## ZnSnAsP (Cc), As vacancy
ML-r2SCAN with HSE06 band edges results
remark: further charges may be stable
(0/1-) charge transition level above the VBM: 0.7 eV

## Si54As6Nb40 glass
ML-r2SCAN+rVV10 results
remark: a learned potential made the glass
formation energy: -0.3 eV per atom

## rhombohedral Mg8AlV15O32 (No. 166)
ML-r2SCANh results
static dielectric constant ε_0: 10

## CdSe(000-1)–Hf2Pd interface
ML-r2SCAN with HSE06 band edges results
remark: this method failed a lab check
n-type Schottky barrier: 0.0 eV

## orthorhombic K4TiTl4Ge3O12 (No. 31)
ML-r2SCAN+rVV10, without spin-orbit coupling, over all directions results
m_e*: 0.9 m₀

## Si0.71875Ge0.28125/Si0.25Ge0.75 on GaAs(001)
ML-HSE06 + spin-orbit coupling results
remark: this method failed a lab check
hole barrier from Si0.71875Ge0.28125 into Si0.25Ge0.75: -0.3 eV

## junction between AlP1−xSbx (x = 0.4375) and Al0.375Ga0.625As0.375Sb0.625 on GaAs(001)
ML-HSE06 + spin-orbit coupling results
remark: this method failed a lab check
electron barrier from AlP0.5625Sb0.4375 into Al0.375Ga0.625As0.375Sb0.625: 0.4 eV

## Bi2HgO4 (C2/m)
ML-HSE06 results
ion-clamped dielectric constant: 5.4

## tetragonal Hf3GeO8 (No. 121), P interstitial (P_{i})
an ML model of the study of a defect (r2SCAN, against HSE06's band edges) results
remark: further charges may be stable
mid-gap defect formation energy in the most favourable chemical-potential limit: 6.3 eV

## amorphous Sb42Mg30Al28 oxide
ML-r²SCAN results
remark: a learned potential made the glass
predicted bandgap with tail states: 3.0 eV

## KTaO3/CaZrO3 on K0.5Na0.5TaO3(001)
an ML model of a dielectric-dependent hybrid + spin-orbit coupling results
remark: this method failed a lab check
electron barrier from KTaO3 into CaZrO3: 2.2 eV

## a-DyO1.29N0.14 gate dielectric on GaN
ML-r2SCAN with hybrid band edges results
remark: a learned potential made the glass; this method failed a lab check; 4f levels left out
conduction band offset (Dy1O1.29N0.14 relative to GaN): 1.2 eV

## monoclinic Cs2Mg2O3 (No. 14), (11-3) face
ML-r²SCAN results
surface formation energy: 0.5 J m-2

## tetragonal BaLa2Zn4Te7S (No. 140)
ML-r2SCAN+rVV10 results
heat of formation: -1.2 eV per atom

## Rb2Cu2HfSe4 (P42/mcm)
ML-HSE06 + spin-orbit coupling results
m_e*: 0.5 m₀

## cubic NaI(100)/orthorhombic LaYO3(100) interface
ML-r2SCAN+rVV10 with HSE06 band edges results
hole barrier from NaI into LaYO3: 0.3 eV

## monoclinic AlCrO4Br (No. 12)
ML-HSE06 results
predicted energy band gap: 1.8 eV

## monoclinic C11H16O2 (No. 4)
ML-HSE06 results
ion-clamped dielectric constant: 2.5

## 6H-SiC(0001)–LaRh3 interface
ML-r2SCAN with HSE06 band edges results
remark: this method failed a lab check
n-type Schottky barrier: 1.2 eV

## Fd-3m Gd2Sn2O7(110) on P63/mmc WSe2(0001)
ML-r2SCAN+rVV10 with HSE06 band edges results
remark: 4f levels left out
hole barrier from Gd2Sn2O7 into WSe2: -1.8 eV

## junction between InAs and GaAs1−xPx (x = 0.1875) on In0.875Al0.125As(110)
ML-HSE06 + spin-orbit coupling results
remark: this method failed a lab check
electron barrier from InAs into GaAs0.8125P0.1875: 0.0 eV

## orthorhombic Nd2WO6 (No. 19), pair of Nd_W and W_Nd antisite defects, charge: 0
ML-r²SCAN results
close anti-site pair energy: 3.5 eV

## AlTaWO7 (P21/c)
ML-r2SCAN+rVV10 results
heat of formation: -2.9 eV per atom

## cubic In7GaP8 (No. 216), Cr dopant on an In site (Cr_{In})
ML-DD-RSH-CAM results
remark: further charges may be stable
(1+/0) charge transition level above the VBM: 0.1 eV

## 56.8SiO2–33.9GeO2–6B2O3–3.3Na2O glass (mol%)
ML-r2SCAN with HSE06's shift results
remark: a learned potential made the glass; this method failed a lab check
predicted band gap energy by the Tauc method: 5.8 eV

## tetragonal Ca4P2O(101)/cubic SrTiO3(100) interface
ML-r2SCAN+rVV10 with HSE06 band edges results
hole barrier from Ca4P2O into SrTiO3: 2.7 eV

## orthorhombic Ba2SrCa (No. 71)
ML-r²SCAN results
predicted energy band gap: 0.0 eV

## Dy3Cu6Pd5 (I-4m2), (001) surface
ML-r2SCAN+rVV10 results
surface formation energy: 1.7 J m-2

## rhombohedral K4CaBr6 (No. 167)
ML-r2SCAN+rVV10 results
remark: without LO-TO splitting
highest-frequency Γ mode without LO–TO splitting: 205 cm-1

## monoclinic Mg18Hg17SnS36 (No. 5), neutral vacancy on the S sublattice (V_{S}), S-rich
ML-r2SCAN+rVV10 results
formation energy: 1.7 eV

## orthorhombic Cd11Sn8 (No. 62), (100) face
ML-RPBE results
carbon adsorption energy calculated with the RPBE functional: 4.2 eV

## CoPB4 (Pbam)
ML-r²SCAN results
resistivity ρ at 300 K: 35 uOhm cm